These calculated values have been blurred a little, so none is exact

compound & case & functional & remark & result \\
\hline
4H-carborundum & Vac$_{\mathrm{C}}$–Mg$_{\mathrm{Si}}$ complex & approximate DFT-HSE06 & at or just beyond a band edge in HSE06 & (+2/+1) defect level above the top of the valence band -0.1 eV \\
baddeleyite-type hafnium(IV) oxide & F$_{\mathrm{i}}$–Sc$_{\mathrm{Hf}}$ complex & approximate DFT-HSE06 & Sc_Hf–F_i(0) can rearrange into a lower defect; the host may rearrange around Sc_Hf–F_i(0); Sc_Hf–F_i can rearrange into a lower defect; the host may rearrange around F_i(0); F_i can rearrange into a lower defect & E$_{bind}$ (energy released on pairing) for Sc$_{\mathrm{Hf}}$[0] + F$_{\mathrm{i}}$[0] → (Sc$_{\mathrm{Hf}}$-F$_{\mathrm{i}}$)[0] 0.8 eV \\